Surrogate-model predictions

1. Pb(111) on ZrN(001) (rock salt structure): ML-predicted r2SCAN+rVV10 (remark: this method has passed no lab check, and failed one on pairs that react) work of interfacial separation per unit area 1.22 J/m²
2. film of FePt(101) on RbCl(110): ML-predicted r2SCAN+rVV10 (remark: this method failed a lab check: work of separation) interface separation energy 0.47 J/m²
3. film of Ba2ZnBi2(010) on CaSO4(010): ML-predicted r2SCAN+rVV10 interface separation energy 0.63 J/m²
4. film of Sb2S3(100) on WO3(001): ML-predicted r2SCAN+rVV10 interface separation energy 0.21 J/m²
5. film of Cu3NbS4(110) on ScPtSb(110): ML-predicted r2SCAN+rVV10 interface separation energy 1.16 J/m²
6. Pm-3m VTc(111) on P63/mmc SrAgP(10-12): ML-predicted r2SCAN+rVV10 (remark: this method failed a lab check: work of separation) interface separation energy 2.41 J/m²
7. interface between Cu(001) and LiGaO2(100) (β-NaFeO2 structure): ML-predicted r2SCAN+rVV10 (remark: this method failed a lab check: a work of adhesion's change between two substrates) work of interfacial separation per unit area 1.76 J/m²
8. I4/mcm W5Si3(100) on Pm-3m HoRh(110): ML-predicted r2SCAN+rVV10 interface separation energy 2.91 J/m²
9. film of Mo3Ge(110) on polar orthorhombic ZrO2(100): ML-predicted r2SCAN+rVV10 (remark: this method failed a lab check: work of separation) interface separation energy 2.19 J/m²
10. film of InGaAs2(001) [zincblende (100)] on InN(10-10): ML-predicted r2SCAN+rVV10 interface separation energy 1.54 J/m²
11. film of AuZn(111) on MoSe2(0001): ML-predicted r2SCAN+rVV10 (remark: this method failed a lab check: work of separation) interface separation energy 0.65 J/m²
12. film of Gd2BiO2(001) on cubic La(111): ML-predicted r2SCAN+rVV10 interface separation energy 2.48 J/m²